Estimated by a model fitted to DFT

When vacancy-mediated Te_O (V_O partner) in the 0 charge state in monoclinic HfO2 is calculated with estimated HSE06, the migration barrier is 3.54 eV.
When Ga_Si + V_Si complex in fluorite-type NiSi2 is calculated with surrogate r2SCAN, the kinetic barrier to long-range diffusion is 1.7 eV.